ML estimates for known or invented materials.

Calculations on a-Al₀.₅Si₀.₃₈La₀.₁₂O₀.₉₇N₀.₄₈ with ML-r2SCAN meta-GGA (remark: a learned potential made the glass) yield a formation energy of -2.5 eV per atom.

With ML-r2SCAN meta-GGA, we obtain for amorphous Si79Mg21 oxynitride with 34% N (remark: a learned potential made the glass) a formation energy of -2.2 eV per atom.

With ML-r2SCAN meta-GGA, we obtain for a-Al₀.₅₁Si₀.₄₉O₁.₂₃N₀.₃₅ (remark: a learned potential made the glass) a formation energy of -2.5 eV per atom.

Calculations on amorphous Si56Sr24Y11Mg9 oxide with ML-r2SCAN meta-GGA (remark: a learned potential made the glass) yield a formation energy of -3.1 eV per atom.

Calculations on a-Si₀.₄₆La₀.₄₃Ti₀.₁₁O₀.₉₁N₀.₅₈ with ML-r2SCAN meta-GGA (remark: a learned potential made the glass) yield a formation energy of -2.5 eV per atom.

With ML-r2SCAN meta-GGA, we obtain for a-Si₀.₅₁Al₀.₄Sr₀.₀₉O₁.₄₂N₀.₁₉ (remark: a learned potential made the glass) a formation energy of -2.8 eV per atom.

Calculations on amorphous Al73Si27 oxynitride with 20% N with ML-r2SCAN meta-GGA (remark: a learned potential made the glass) yield a formation energy of -2.6 eV per atom.

Calculations on a-Si₈Sb₃₇Se₅₅ (at.%) with ML-r²SCAN+D3 (remark: a learned potential made the glass) yield a formation energy of -0.2 eV per atom.

Calculations on a-Si₀.₅₁Al₀.₄₉O₁.₀₇N₀.₄₆ with ML-r2SCAN meta-GGA (remark: a learned potential made the glass) yield a formation energy of -2.4 eV per atom.

Calculations on amorphous Si14As6Se60S20 with ML-r²SCAN+D3 (remark: a learned potential made the glass) yield a formation energy of -0.2 eV per atom.

With ML-r2SCAN meta-GGA, we obtain for amorphous Ti50Si43La7 oxide (remark: a learned potential made the glass) a formation energy of -3.0 eV per atom.

With ML-r2SCAN meta-GGA, we obtain for amorphous Si58Al35Ti7 oxide (remark: a learned potential made the glass) a formation energy of -3.0 eV per atom.

With ML-r2SCAN meta-GGA, we obtain for a-Y₂O₃–SiO₂–Sc₂O₃ (56.6 mol% Y₂O₃, 36.1 mol% SiO₂, 7.4 mol% Sc₂O₃) (remark: a learned potential made the glass) a formation energy of -3.5 eV per atom.

Calculations on a-La₂O₃–Ga₂O₃ (51 mol% La₂O₃, 49 mol% Ga₂O₃) with ML-r2SCAN meta-GGA (remark: a learned potential made the glass) yield a formation energy of -2.9 eV per atom.

Calculations on a-Sc₂O₃–SiO₂–Y₂O₃ (46.7 mol% Sc₂O₃, 36.1 mol% SiO₂, 17.2 mol% Y₂O₃) with ML-r2SCAN meta-GGA (remark: a learned potential made the glass) yield a formation energy of -3.5 eV per atom.

Calculations on a-Ge₀.₅Al₀.₄₃Y₀.₀₇O₁.₀₁N₀.₅ with ML-r2SCAN meta-GGA (remark: a learned potential made the glass) yield a formation energy of -2.1 eV per atom.

Calculations on a-Si₀.₆₈Al₀.₂₆Sc₀.₀₆O₀.₉₈N₀.₅₇ with ML-r2SCAN meta-GGA (remark: a learned potential made the glass) yield a formation energy of -2.2 eV per atom.

With ML-r2SCAN meta-GGA, we obtain for amorphous Ti55S45 oxynitride with 40% N (remark: a learned potential made the glass) a formation energy of -1.7 eV per atom.

With ML-r²SCAN+D3, we obtain for a-As₂₉Sb₁₅Se₅₆ (at.%) (remark: a learned potential made the glass) a formation energy of -0.1 eV per atom.

Calculations on amorphous Se12As10S78 with ML-r²SCAN+D3 (remark: a learned potential made the glass) yield a formation energy of 0.0 eV per atom.

With ML-r2SCAN meta-GGA, we obtain for a-SiO₂–Ta₂O₅–Al₂O₃ (81 mol% SiO₂, 17.3 mol% Ta₂O₅, 1.8 mol% Al₂O₃) (remark: a learned potential made the glass) a formation energy of -2.9 eV per atom.

Calculations on a-Ge₁₃Sb₁₇S₇₀ (at.%) with ML-r²SCAN+D3 (remark: a learned potential made the glass) yield a formation energy of -0.2 eV per atom.

Calculations on a-Al₂O₃–Y₂O₃ (52 mol% Al₂O₃, 48 mol% Y₂O₃) with ML-r2SCAN meta-GGA (remark: a learned potential made the glass) yield a formation energy of -3.4 eV per atom.

Calculations on amorphous Si78Al15La7 oxynitride with 22% N with ML-r2SCAN meta-GGA (remark: a learned potential made the glass) yield a formation energy of -2.5 eV per atom.

With ML-r²SCAN+D3, we obtain for a-Ge₁₁Si₄₅Te₁₅Se₂₉ (at.%) (remark: a learned potential made the glass) a formation energy of -0.1 eV per atom.

With ML-r2SCAN meta-GGA, we obtain for a-Y₂O₃–SiO₂–MgO (28.2 mol% Y₂O₃, 53.8 mol% SiO₂, 17.9 mol% MgO) (remark: a learned potential made the glass) a formation energy of -3.3 eV per atom.

Calculations on a-Ga₀.₉Mg₀.₁O₀.₉₃N₀.₃₄ with ML-r2SCAN meta-GGA (remark: a learned potential made the glass) yield a formation energy of -1.8 eV per atom.

Calculations on amorphous Si97Ti3 oxide with ML-r2SCAN meta-GGA (remark: a learned potential made the glass) yield a formation energy of -2.9 eV per atom.

With ML-r²SCAN+D3, we obtain for a-Ge₁₀Si₁₁Se₂₄S₅₅ (at.%) (remark: a learned potential made the glass) a formation energy of -0.2 eV per atom.

With ML-r2SCAN meta-GGA, we obtain for a-Al₀.₅₃Si₀.₄₇O₀.₈₉N₀.₅₇ (remark: a learned potential made the glass) a formation energy of -2.2 eV per atom.

With ML-r²SCAN+D3, we obtain for a-Ge₂₄Te₄₁Se₃₅ (at.%) (remark: a learned potential made the glass) a formation energy of 0.0 eV per atom.

With ML-r2SCAN meta-GGA, we obtain for amorphous Se45Al39Sc16 oxide (remark: a learned potential made the glass) a formation energy of -2.4 eV per atom.